Machine-learning estimates, not calculations

1. ferroelectric orthorhombic hafnia, (Se_O–W_Hf) defect complex: ML-predicted HSE06 (remark: shallow levels aren't counted) transition level above valence band (-4/-6) 5.88 eV